compound & symmetry & case & theory & κ_lat without phonon-isotope scattering [W/m·K] \\
\hline
Mg4NiS5 & I-4 & at 300 K & ML-r2SCAN+rVV10 & 10.7 \\